Rough figures, taken from calculations and perturbed at random

2H-AlN, complex of a S atom occupying a N site and Y on the Al site
functional: approximate HSE06
binding energy for E_F pinned at the valence band's top: -0.47 eV

romarchite (SnO), nitrogen substituting for oxygen next to sodium substituting for tin
functional: approximate HSE06
binding energy (positive if they attract) (Fermi level at mid-gap): -0.69 eV

rutile GeO2, interstitial H beside a missing Ge atom
functional: approximate HSE06
remark: the host may rearrange around v_Ge–H_i(0); v_Ge–H_i can rearrange into a lower defect; v_Ge(0) can rearrange into a lower defect; the host may rearrange around v_Ge(0); v_Ge can rearrange into a lower defect
neutral-state association energy: 4.39 eV

Si2N2O (Cmc21), C on N's site next to a vacancy of O
functional: approximate HSE06
-1/-2 ionization level above the VBM: 6.07 eV